Re2OBr8 in P-1, (110) surface / ML-r2SCAN / γ_surf: 0.04 J/m2
Gd₂CCl in P6₃/mmc, #194 / ML-r²SCAN, quasi-harmonic to first order / mean linear thermal expansion coefficient at 300 K from r2SCAN: 12.8 ppm/K